Read every value below as a machine-learned estimate of what the stated method would give, not as a calculation or measurement. Some random noise has been added.

If ML-estimated HSE06 is used for the S_Si substitutional defect adjacent to a single Br atom replacing Si in silicon, the resulting neutral binding energy (referenced to the two isolated neutral defects, positive if pairing is favoured) is 2.7 eV.
[ML-estimated HSE06] The binding energy (cost of moving the two defects far apart, all species neutral) for the first-neighbour pair formed by substitutional Y and Zn at an interstitial site in Si is 2.19 eV.
For a monovacancy with one Bi substituted in its first shell in germanium with an interstitial O atom attached, the neutral-interstitial binding energy expected from ML-estimated HSE06 is 1.49 eV.
For the binding energy (neutral pair relative to its separate neutral parts, positive if bound) of the N interstitial with Re substituting for Si as its nearest neighbour in SiGe (F-43m), ML-estimated HSE06 yields about 1.55 eV.
In the ML-estimated HSE06 description of the nearest-neighbour configuration of the Ag-on-Ge substitution and a single C atom replacing Ge in SiGe, ordered as zinc blende (the real alloy is random), the binding energy (separated minus paired, all defects neutral) is about 0.22 eV.
